1. RuIrTaSe6 in Pmn2_1: ML-r²SCANh (remark: without LO-TO splitting) highest optical phonon frequency at Γ 296 cm^-1
2. Mg5Zn3Au4S10 in P-1: ML-DFT-r2SCAN (remark: without LO-TO splitting) highest optical phonon frequency at Γ 400 cm^-1
3. NaCa5Ta3O13 in Cmc21: ML-r²SCANh (remark: without LO-TO splitting) highest optical phonon frequency at Γ 873 cm^-1
4. Zn2In2RhVO9 in Cmcm: ML-DFT-r2SCAN (remark: without LO-TO splitting) highest optical phonon frequency at Γ 813 cm^-1
5. Sr7CaIr2O12 in R32: ML-DFT-r2SCAN (remark: without LO-TO splitting) highest optical phonon frequency at Γ 592 cm^-1
6. Ba2LaNa5S6 in P6_3mc: ML-DFT-r2SCAN (remark: without LO-TO splitting) highest optical phonon frequency at Γ 294 cm^-1
7. Zn2MoBr8 in C2/m: ML-r²SCAN+U (remark: without LO-TO splitting) highest optical phonon frequency at Γ 268 cm^-1
8. SnRu2Se4 in Pca21: ML-DFT-r2SCAN (remark: without LO-TO splitting) highest optical phonon frequency at Γ 274 cm^-1
9. KNiIrF6 in Imma: ML-r²SCAN+U (remark: without LO-TO splitting) highest optical phonon frequency at Γ 589 cm^-1
10. HoGaBr6 in R-3m: ML-r²SCAN+rVV10 (remark: without LO-TO splitting) highest optical phonon frequency at Γ 251 cm^-1
11. Y2CaCoO6 in P2_1/c: ML-r²SCAN+U (remark: without LO-TO splitting) highest optical phonon frequency at Γ 644 cm^-1
12. Ba3In2P4 in C2/c: ML-r²SCAN+rVV10 (remark: without LO-TO splitting) highest optical phonon frequency at Γ 310 cm^-1
13. Al8Zn8Sn7GeSb24 in P2/m: ML-r²SCAN+rVV10 (remark: without LO-TO splitting) highest optical phonon frequency at Γ 327 cm^-1
14. CaTl5AtCl6 in Cc: ML-r²SCAN+rVV10 (remark: without LO-TO splitting) highest optical phonon frequency at Γ 229 cm^-1
15. ScGa7N8 in Cm: ML-DFT-r2SCAN (remark: without LO-TO splitting) highest optical phonon frequency at Γ 701 cm^-1
16. Ag2FeSnTe2Se2 in C2: ML-r²SCAN+rVV10 (remark: without LO-TO splitting) highest optical phonon frequency at Γ 221 cm^-1
17. LiAgGeMoO4 in Cmcm: ML-DFT-r2SCAN (remark: without LO-TO splitting) highest optical phonon frequency at Γ 745 cm^-1
18. WMoSeS3 in P3m1: ML-r²SCAN+rVV10 (remark: without LO-TO splitting) highest optical phonon frequency at Γ 462 cm^-1
19. Lu2ZrO5 in P1: ML-B3LYP (remark: without LO-TO splitting) highest optical phonon frequency at Γ 712 cm^-1
20. Sr2CaV6O18 in C2/c: ML-r²SCAN+U (remark: without LO-TO splitting) highest optical phonon frequency at Γ 1014 cm^-1
21. Ho2SO6 in Aea2: ML-PBEsol+U (remark: without LO-TO splitting) highest optical phonon frequency at Γ 1110 cm^-1
22. BSe2 in Pnma: ML-r²SCAN+rVV10 (remark: without LO-TO splitting) highest optical phonon frequency at Γ 844 cm^-1
23. PdSiB2O6 in I-42d: ML-DFT-r2SCAN (remark: without LO-TO splitting) highest optical phonon frequency at Γ 1202 cm^-1
24. NiTa2F12 in P-1: ML-r²SCAN+U+rVV10 (remark: without LO-TO splitting) highest optical phonon frequency at Γ 751 cm^-1
25. Zn2GeSiAs4 in I-4: ML-r²SCAN+rVV10 (remark: without LO-TO splitting) highest optical phonon frequency at Γ 390 cm^-1
26. Ag15CuTa15NbO48 in R3: ML-DFT-r2SCAN (remark: without LO-TO splitting) highest optical phonon frequency at Γ 897 cm^-1
27. Ag2Se2S in C2/m: ML-r²SCAN+rVV10 (remark: without LO-TO splitting) highest optical phonon frequency at Γ 373 cm^-1
28. Ga2Te5 in I4/m: ML-r²SCANh (remark: without LO-TO splitting) highest optical phonon frequency at Γ 236 cm^-1
29. Ca11CdO12 in P4/mmm: ML-r²SCAN+rVV10 (remark: without LO-TO splitting) highest optical phonon frequency at Γ 506 cm^-1
30. HPdO(PO4) in P-1: ML-DFT-r2SCAN (remark: without LO-TO splitting) highest optical phonon frequency at Γ 3265 cm^-1
31. Zr2MoSe3O3 in C2/c: ML-DFT-HSE06 (remark: without LO-TO splitting) highest optical phonon frequency at Γ 627 cm^-1
32. CaFeOS in P63mc: ML-DFT-r2SCAN (remark: without LO-TO splitting) highest optical phonon frequency at Γ 610 cm^-1